Surrogate-model predictions for known or invented materials (not calculations).

Ni5Zn3Ga2 [Cmmm, orthorhombic] / ML-r2SCAN / average volume per atom: 11.8 Å3/atom
Sr3Ga2 [C2/m] / ML-r2SCAN / spectral width of the hyperbolic regime: 0.000 eV
ZnIn2Y [P4/mmm, tetragonal] / ML-r2SCAN / smallest principal plasma frequency: 5.61 eV
Sr2AuGe3 [C2/m, monoclinic] / ML-r2SCAN / atomization energy per atom with SOC: 3.77 eV atom⁻¹
fcc Al(110) on top of orthorhombic Ag3PS4(110) / ML-r2SCAN+rVV10 / shortest distance across the interface: 2.34 Å
spinel Al2MgS4 / ML-r2SCAN+rVV10 / vibrational free energy F_vib at T = 600 K: -77 meV atom⁻¹
Ca4Si20C21 [P1] / ML-r2SCAN / non-SOC r2SCAN band gap: 1.37 eV
CeSc2Sb9S18 [P4/n, tetragonal], at 300 K / ML-r2SCAN+rVV10 / frequency below which phonons contribute 90% of κ_L: 102 1/cm
Ba3Sc2O5Br2 [R3c] / ML-r2SCAN shifted to the HSE06 gap / birefringence at 589 nm: 0.0247
IrRu2Ni9 [P4/mmm, tetragonal] / ML-r2SCAN / smallest principal plasma frequency: 4.61 eV
K2BiAtI2Cl2 [P21/c] / ML-r2SCAN+rVV10 / estimated minimum direct band gap: 2.66 eV
NiLu2O4 [P2/m, monoclinic] / ML-r2SCAN+U / J_s: 0.000 T
LaYCuPt [R-3m, rhombohedral] / ML-r2SCAN+rVV10 / interband contribution to ε_2 at 1.25 eV: 25.0
Ba3As6O6In8(11-21) surface [P-3, trigonal], from the bulk band edges / ML-r2SCAN / electron affinity χ: 3.60 eV
VGeO3 [P3, trigonal] / ML-r2SCAN shifted to the HSE06 gap / birefringence at 589 nm: 0.117
BaCO3 [Pmmn], N on O's site, in the growth that favours it most / ML-r2SCAN with HSE06 band edges (remark: further charges may be stable) / formation energy E_f of the defect with charge -1 for a Fermi level at the top of the valence band: 4.90 eV